Neither calculated nor measured, every value below is a machine-learned model's estimate of what the named method would find. Some random noise has been added.

The ML-estimated r2SCAN meta-GGA prediction for the work of separation of the In(101)-on-Al-terminated LiAlO₂(101) interface carrying O at an areal density of 9.6 nm^-2 (remark: not checked against measurements) is 2.2 J m-2.
For P on the Ge site complexed with a Co interstitial in zinc-blende SiGe (ordered mixed crystal), the E_b (energy released on pairing) for neutral pair from neutral constituents at the ML-estimated HSE06 hybrid DFT level of theory is 0.7 eV.
This section concerns a layer of Ce(111) on a substrate of MoB(110) with 1 ML of B sandwiched between them (remark: this method has passed no lab check, and failed one on pairs that react), whose relaxed adhesion energy (work per area to split the interface, minimized over which surface keeps the impurity) in ML-estimated r²SCAN+rVV10 is 4.3 J m-2.
In the case of an interstitial Li atom at the interface of Sc₃RuC₄ (relaxed from COD 4302610) on Si(110) (remark: an idealized interface), the minimum segregation energy (interface minus semiconductor interior, at the most favourable site) from ML-estimated r2SCAN meta-GGA is about -0.69 eV.
With exchange and correlation described by ML-estimated HSE06 hybrid DFT, the binding energy (positive if they attract) (between neutral defects) for a complex of an interstitial sulfur atom and a substitutional tungsten dopant in Ge is 1.24 eV.
For the Au interstitial at the Si(001) face beneath a layer of amorphous AlO₁.₂₉N₀.₁₄ (remark: an idealized interface; a learned potential made the glass), ML-estimated r2SCAN meta-GGA gives the minimum segregation energy (interface minus semiconductor interior, at the most favourable site) as about -1.0 eV.
Within ML-estimated HSE06 hybrid DFT, the defect binding energy (pair and separate parts all uncharged, positive means bound) for the first-neighbour pair formed by Si substituting for Se and Zr substituting for Mo in monolayer MoSe₂ comes to 0.92 eV.
Result for FeB₄ on SiGe(001) with an interstitial Nb atom at the interface (remark: an idealized interface), ML-estimated r2SCAN meta-GGA level, interfacial segregation energy: -3.4 eV.
Here the work of separation (relaxed, with the impurity staying on whichever surface gives the lower energy) for the interface between Sn(100) and MoO₂(010) containing 7.4e14 atoms/cm² of P (remark: this method has passed no lab check, and failed one on pairs that react) is given by ML-estimated r²SCAN+rVV10 as about 0.59 J m-2.
The pair binding energy for monolayer MoTe₂ containing vanadium occupying one Te site and the Bi-on-Mo substitution as nearest neighbours (remark: all defects neutral), according to ML-estimated HSE06 hybrid DFT, is 2.1 eV.
The minimum segregation energy (interface minus semiconductor interior, at the most favourable site) for the Sn_Si substitutional defect at the junction of V₃Ge and Si(001) (remark: an idealized interface), according to ML-estimated r2SCAN meta-GGA, is -0.3 eV.
Here the binding energy (neutral defects, energy cost of separating the pair) for a nearest-neighbor Sr_Si–O_Si pair in silicon-I is given by ML-estimated HSE06 hybrid DFT as 3.6 eV.
What does ML-estimated HSE06 hybrid DFT give for the pair binding energy (neutral defects, > 0 is attractive) of a substitutional In impurity at the Sr site paired with N in an interstitial position in tetragonal strontium titanate (I4/mcm)? 3.69 eV.
